Calculated results with some random noise added

{"compound": "4H-SiC", "space_group": "P63mc", "system": "Mg on Si's site next to Sc on Si's site", "method": "approximate HSE06", "binding energy (positive if they attract) (Mg_Si(0) + Sc_Si(0) → Mg_Si–Sc_Si(0)) [eV]": 0.03}
{"compound": "wurtzite GaN", "system": "Cd_Ga-Zn_Ga pair", "method": "approximate HSE06", "binding energy (positive if they attract) (between neutral defects) [eV]": -0.07}
{"compound": "α-Al2O3", "space_group": "R-3c", "system": "nearest-neighbor pair of an Y_Al substitution and Ga replacing an Al atom", "method": "approximate HSE06", "E_B (neutral) [eV]": -0.11}
{"compound": "monoclinic HfO2", "space_group": "P21/c", "system": "first-neighbour pair formed by an extra F atom between lattice sites and the C-on-O substitution", "method": "approximate HSE06", "remark": "the host may rearrange around C_O–F_i(-1); C_O–F_i can rearrange into a lower defect; F_i can rearrange into a lower defect", "binding energy of the pair in charge state -1 [eV]": 1.74}
{"compound": "monoclinic ZrO2", "space_group": "P21/c", "system": "O monovacancy immediately neighbouring La occupying one Zr site", "method": "approximate HSE06", "binding energy (positive if they attract) (between neutral defects) [eV]": 3.93}
{"compound": "c-BN", "system": "N monovacancy adjacent to a single Si atom replacing B", "method": "approximate HSE06", "remark": "v_N can rearrange into a lower defect", "energy gain upon Si_B(+1) + v_N(-1) → Si_B–v_N(0) [eV]": 4.57}